These calculated values have been blurred a little, so none is exact

{"formula": "monoclinic hafnium oxide", "case": "Sr(Hf)-W(Hf) complex", "xc": "approximate HSE06", "pairing energy for (Sr(Hf)–W(Hf))^{0} from Sr(Hf)^{-2} + W(Hf)^{+2} (positive if bound) [eV]": 1.38}
{"formula": "wurtzite gallium nitride", "case": "As(N)-V(Ga) complex", "xc": "approximate HSE06", "remark": "As_N–v_Ga(0) can rearrange into a lower defect; As_N–v_Ga can rearrange into a lower defect", "ε(0/−1) − Ev [eV]": 2.55}
{"formula": "zinc-blende gallium arsenide", "sg": "No. 216", "case": "C(As)-Ga(As) complex", "xc": "approximate HSE06", "ε(−1/−2) − Ev [eV]": 0.89}
{"formula": "2H-tungsten diselenide", "sg": "No. 194", "case": "V(Se)-V(Se) complex", "xc": "approximate HSE06", "pairing energy for (V(Se)–V(Se))^{-1} from V(Se)^{-1} + V(Se)^{0} (positive if bound) [eV]": 0.58}
{"formula": "tetragonal germanium dioxide", "case": "Ga(Ge)-Si(Ge) complex", "xc": "approximate HSE06", "ε(0/−1) − Ev [eV]": 0.46}
{"formula": "alpha-quartz silica", "sg": "No. 154", "case": "Zr(Si)-Cu(i) complex", "xc": "approximate HSE06", "ε(+2/+1) − Ev [eV]": 1.37}
{"formula": "rutile tin dioxide", "sg": "No. 136", "case": "N(O)-Ta(Sn) complex", "xc": "approximate HSE06", "pairing energy for (N(O)–Ta(Sn))^{0} from N(O)^{-1} + Ta(Sn)^{+1} (positive if bound) [eV]": 0.7}
{"formula": "NiSi2", "sg": "Fm-3m", "case": "F migration by the interstitial mechanism, fluorite-type", "xc": "approximate r2SCAN", "3D migration energy barrier Em [eV]": 0.84}
{"formula": "sphalerite zinc selenide", "case": "N(Se)-N(Se) complex", "xc": "approximate HSE06", "pairing energy for (N(Se)–N(Se))^{+3} from N(Se)^{-1} + N(Se)^{-1} + 5 h⁺ (positive if bound) [eV]": 3.62}
{"formula": "HfZrO4", "sg": "Pc", "case": "Al on Hf's site next to La on Hf's site, an ordered alloy", "xc": "approximate HSE06", "remark": "the host may rearrange around Al_Hf–La_Hf(0)", "pairing energy for (Al(Hf)–La(Hf))^{0} from Al(Hf)^{0} + La(Hf)^{0} (positive if bound) [eV]": 1.54}
{"formula": "monoclinic IGZO (InGaZnO4)", "sg": "No. 10", "case": "Al(Zn)-Sn(Ga) complex, alloy with ordered site occupancy", "xc": "approximate HSE06", "remark": "at or just beyond a band edge in HSE06", "ε(+2/0) − Ev [eV]": 3.35}
{"formula": "periclase (magnesium oxide)", "case": "Al(Mg)-V(O) complex", "xc": "approximate HSE06", "pairing energy for neutral pair from neutral constituents (positive if bound) [eV]": 0.04}